Properties predicted by machine learning for materials that may not exist (not calculations):

We ran ML-r2SCAN+rVV10 on non-crystalline Si–N (74 at.% Si and 26 at.% N, 2.598 g/cm3) (remark: a learned potential made the glass) and found that its mean bond length is 2.103 Å.

We ran ML-r2SCAN+rVV10 on non-crystalline H-C (45 at.% C, balance H, 2.308 g/cm3) (remark: a learned potential made the glass) and found that its mean bond length is 1.503 Å.

We ran ML-r2SCAN+rVV10 on non-crystalline Ta<sub>0.58</sub>Si<sub>0.34</sub>Zr<sub>0.08</sub>O<sub>2.29</sub> (remark: a learned potential made the glass) and found that its mean bond length is 1.867 Å.

When non-crystalline Ge<sub>0.17</sub>Sb<sub>0.36</sub>Se<sub>0.47</sub> is calculated with ML-r2SCAN+rVV10 (remark: a learned potential made the glass), the mean bond length is 2.618 Å.

We ran ML-r2SCAN+rVV10 on non-crystalline HfSiTaO<sub>x</sub>N<sub>y</sub> (Hf:Si:Ta = 46:39:15, O:N = 59:41) (remark: a learned potential made the glass) and found that its mean bond length is 1.982 Å.

When a-Co<sub>0.63</sub>Ti<sub>0.11</sub>B<sub>0.26</sub> is calculated with ML-DFT-r2SCAN (remark: a learned potential made the glass), the mean bond length is 2.410 Å.

We ran ML-r2SCAN+rVV10 on non-crystalline SiTaO<sub>x</sub>N<sub>y</sub> (Si:Ta = 84:16, O:N = 36:64) (remark: a learned potential made the glass) and found that its mean bond length is 1.791 Å.

When amorphous Sb48Ge32Se20 is calculated with ML-r2SCAN+rVV10 (remark: a learned potential made the glass), the mean bond length is 2.682 Å.

We ran ML-r2SCAN+rVV10 on non-crystalline Hf<sub>0.57</sub>Zr<sub>0.22</sub>Ta<sub>0.11</sub>La<sub>0.1</sub>O<sub>2.005</sub> (remark: a learned potential made the glass) and found that its mean bond length is 2.147 Å.

When non-crystalline Zr<sub>0.46</sub>Te<sub>0.4</sub>La<sub>0.14</sub>O<sub>1.93</sub> is calculated with ML-r2SCAN+rVV10 (remark: a learned potential made the glass), the mean bond length is 2.149 Å.

We ran ML-r2SCAN+rVV10 on amorphous Sb33Ti25Se42 (remark: a learned potential made the glass) and found that its mean bond length is 2.621 Å.

When non-crystalline In<sub>0.23</sub>Zn<sub>0.15</sub>Ag<sub>0.06</sub>S<sub>0.56</sub> is calculated with ML-r2SCAN+rVV10 (remark: a learned potential made the glass), the mean bond length is 2.456 Å.

When a-Fe<sub>0.49</sub>Y<sub>0.13</sub>Si<sub>0.38</sub> is calculated with ML-DFT-r2SCAN (remark: a learned potential made the glass), the mean bond length is 2.706 Å.

When amorphous Ge51Te13Se36 is calculated with ML-r2SCAN+rVV10 (remark: a learned potential made the glass), the mean bond length is 2.544 Å.

We ran ML-r2SCAN+rVV10 on non-crystalline In<sub>0.77</sub>Ge<sub>0.16</sub>Sn<sub>0.07</sub>O<sub>1.615</sub> (remark: a learned potential made the glass) and found that its mean bond length is 2.108 Å.

We ran ML-r2SCAN+rVV10 on non-crystalline P<sub>0.5</sub>Si<sub>0.26</sub>Ti<sub>0.24</sub>O<sub>2.25</sub> (remark: a learned potential made the glass) and found that its mean bond length is 1.678 Å.

When non-crystalline SiZnO<sub>x</sub>N<sub>y</sub> (Si:Zn = 94:6, O:N = 50:50) is calculated with ML-r2SCAN+rVV10 (remark: a learned potential made the glass), the mean bond length is 1.711 Å.

When non-crystalline In<sub>0.58</sub>Zn<sub>0.27</sub>Zr<sub>0.1</sub>Bi<sub>0.05</sub>O<sub>1.415</sub> is calculated with ML-r2SCAN+rVV10 (remark: a learned potential made the glass), the mean bond length is 2.129 Å.

When non-crystalline B<sub>0.31</sub>Ti<sub>0.31</sub>Si<sub>0.25</sub>Al<sub>0.13</sub>O<sub>1.78</sub> is calculated with ML-r2SCAN+rVV10 (remark: a learned potential made the glass), the mean bond length is 1.680 Å.

When non-crystalline Hf<sub>0.66</sub>Al<sub>0.28</sub>Zr<sub>0.06</sub>O<sub>1.86</sub> is calculated with ML-r2SCAN+rVV10 (remark: a learned potential made the glass), the mean bond length is 2.046 Å.

We ran ML-DFT-r2SCAN on a-Ta<sub>0.77</sub>P<sub>0.23</sub> (remark: a learned potential made the glass) and found that its mean bond length is 2.900 Å.

We ran ML-DFT-r2SCAN on amorphous Fe34Co29P37 (remark: a learned potential made the glass) and found that its mean bond length is 2.472 Å.

When non-crystalline In<sub>0.69</sub>Ta<sub>0.24</sub>Zr<sub>0.07</sub>O<sub>1.775</sub> is calculated with ML-r2SCAN+rVV10 (remark: a learned potential made the glass), the mean bond length is 2.115 Å.

When non-crystalline Sr<sub>0.6</sub>Al<sub>0.27</sub>Si<sub>0.13</sub>O<sub>1.265</sub> is calculated with ML-r2SCAN+rVV10 (remark: a learned potential made the glass), the mean bond length is 2.315 Å.

When non-crystalline AlHfSiZrO<sub>x</sub>N<sub>y</sub> (Al:Hf:Si:Zr = 48:42:5:5, O:N = 53:47) is calculated with ML-r2SCAN+rVV10 (remark: a learned potential made the glass), the mean bond length is 2.000 Å.

When non-crystalline Sr<sub>0.69</sub>Ge<sub>0.22</sub>Nb<sub>0.09</sub>O<sub>1.355</sub> is calculated with ML-r2SCAN+rVV10 (remark: a learned potential made the glass), the mean bond length is 2.387 Å.

When non-crystalline Ti<sub>0.51</sub>Sn<sub>0.34</sub>Si<sub>0.15</sub>O<sub>2</sub> is calculated with ML-r2SCAN+rVV10 (remark: a learned potential made the glass), the mean bond length is 1.951 Å.

We ran ML-r2SCAN+rVV10 on non-crystalline SiYCaO<sub>x</sub>N<sub>y</sub> (Si:Y:Ca = 68:17:15, O:N = 49:51) (remark: a learned potential made the glass) and found that its mean bond length is 2.001 Å.

When non-crystalline In<sub>0.4</sub>Sn<sub>0.04</sub>Te<sub>0.56</sub> is calculated with ML-r2SCAN+rVV10 (remark: a learned potential made the glass), the mean bond length is 2.845 Å.

When non-crystalline As<sub>0.17</sub>Te<sub>0.56</sub>Se<sub>0.27</sub> is calculated with ML-r2SCAN+rVV10 (remark: a learned potential made the glass), the mean bond length is 2.646 Å.

We ran ML-r2SCAN+rVV10 on non-crystalline Y<sub>0.59</sub>Zr<sub>0.41</sub>O<sub>1.705</sub> (remark: a learned potential made the glass) and found that its mean bond length is 2.228 Å.

When non-crystalline WTaO<sub>x</sub>N<sub>y</sub> (W:Ta = 74:26, O:N = 48:52) is calculated with ML-r2SCAN+rVV10 (remark: a learned potential made the glass), the mean bond length is 2.033 Å.